Estimated by a model fitted to DFT

1. hexagonal Co(10-11)/half-Heusler YNiSb(110): estimated r²SCAN+rVV10 (remark: this method failed a lab check: work of separation) work of separation W_sep 2.72 J/m^2
2. orthorhombic SrZnO2(100)/antifluorite Li2O(111): estimated r²SCAN+rVV10 work of separation W_sep 0.86 J/m^2
3. W(110)–MoO2(−101) interface: estimated r²SCAN+rVV10 (remark: this method has passed no lab check, and failed one on pairs that react) work of separation W_sep 3.24 J/m^2
4. cubic Fe(100)/orthorhombic Sb2S3(100): estimated r²SCAN+rVV10 (remark: this method failed a lab check: work of separation) work of separation W_sep 1.99 J/m^2
5. cubic RuS2(100)/kesterite Cu2ZnSnS4(001): estimated r²SCAN+rVV10 work of separation W_sep 0.99 J/m^2
6. tetragonal Sn(100)/bcc Mo(110): estimated r²SCAN+rVV10 work of separation W_sep 3.28 J/m^2
7. P-3m1 SiTe2(0001) on C2/m NbTe2(20-1): estimated r²SCAN+rVV10 work of separation W_sep 0.36 J/m^2
8. monoclinic LaNbO4(110)/trigonal CaZn2P2(0001): estimated r²SCAN+rVV10 work of separation W_sep 0.84 J/m^2
9. La(111)–O-ended PdCoO2(0001) interface: estimated r²SCAN+rVV10 (remark: this method has passed no lab check, and failed one on pairs that react) work of separation W_sep 5.15 J/m^2
10. tetragonal TiAl3(112)/CsCl-type NdCd(110): estimated r²SCAN+rVV10 work of separation W_sep 2.22 J/m^2
11. B20 PdGa(100)/chalcopyrite-type CuPN2(110): estimated r²SCAN+rVV10 (remark: this method failed a lab check: work of separation) work of separation W_sep 1.65 J/m^2
12. cubic Nb3Sn(110)/B2 TiRe(110): estimated r²SCAN+rVV10 work of separation W_sep 5.26 J/m^2
13. hexagonal AuSn(10-10)/orthorhombic PtGe(101): estimated r²SCAN+rVV10 work of separation W_sep 1.54 J/m^2
14. P63/mmc Pt2B(10-10) on Pm-3m TiRu(110): estimated r²SCAN+rVV10 work of separation W_sep 4.84 J/m^2
15. orthorhombic Pd3B(001)/tetragonal Ti2N(110): estimated r²SCAN+rVV10 work of separation W_sep 4.1 J/m^2
16. R-3m CuGaO2(11-20) on Fd-3m Si(100): estimated r²SCAN+rVV10 work of separation W_sep 1.65 J/m^2
17. cubic Li3Sb(100)/hexagonal CdS(10-10): estimated r²SCAN+rVV10 work of separation W_sep 0.98 J/m^2
18. tetragonal W5Si3(110)/cubic Si(111): estimated r²SCAN+rVV10 (remark: this method failed a lab check: work of separation) work of separation W_sep 3.5 J/m^2
19. orthorhombic GdAlO3(100)/orthorhombic ZnSiN2(010): estimated r²SCAN+rVV10 work of separation W_sep 2.03 J/m^2
20. fcc Au(100)/monoclinic ScAl3N4(010) [wurtzite (11-20)]: estimated r²SCAN+rVV10 (remark: this method failed a lab check: work of separation) work of separation W_sep 1.51 J/m^2
21. Fe(110) on Mo2N(101) (anti-anatase structure): estimated r²SCAN+rVV10 (remark: this method has passed no lab check, and failed one on pairs that react) work of separation W_sep 3.93 J/m^2
22. R-3 CaSnF6(01-12) on R-3m CdCN2(01-12): estimated r²SCAN+rVV10 work of separation W_sep 0.41 J/m^2
23. rhombohedral Bi(0001)/orthorhombic Rb2Se3(110): estimated r²SCAN+rVV10 (remark: this method failed a lab check: work of separation) work of separation W_sep 0.25 J/m^2
24. Pmc21 AlGaN2(010) [wurtzite (10-10)] on I-42d MgSiAs2(100): estimated r²SCAN+rVV10 work of separation W_sep 1.77 J/m^2
25. tetragonal Mo2B(101)/hexagonal FeSn(10-10): estimated r²SCAN+rVV10 work of separation W_sep 3.27 J/m^2
26. orthorhombic perovskite SrRuO3(010)/rock-salt LiF(100): estimated r²SCAN+rVV10 (remark: this method failed a lab check: work of separation) work of separation W_sep 1.23 J/m^2
27. Pd(111) on MoSi2(001) (molybdenum disilicide structure): estimated r²SCAN+rVV10 (remark: this method has passed no lab check, and failed one on pairs that react) work of separation W_sep 4.87 J/m^2
28. Sr(001)–NbSi2(11−21) interface: estimated r²SCAN+rVV10 (remark: this method has passed no lab check, and failed one on pairs that react) work of separation W_sep 1.62 J/m^2
29. D88 Ti5Si3(10-10)/tetragonal TaAs(103): estimated r²SCAN+rVV10 work of separation W_sep 3.34 J/m^2
30. Ru(0001)–Ti5Si3(10−10) interface: estimated r²SCAN+rVV10 (remark: this method has passed no lab check, and failed one on pairs that react) work of separation W_sep 5.51 J/m^2
31. Pm-3m TiRu(100) on I-42m V3S(100): estimated r²SCAN+rVV10 work of separation W_sep 4.47 J/m^2
32. Fm-3m SrO(100) on Cmcm La3TaO7(001): estimated r²SCAN+rVV10 work of separation W_sep 1.67 J/m^2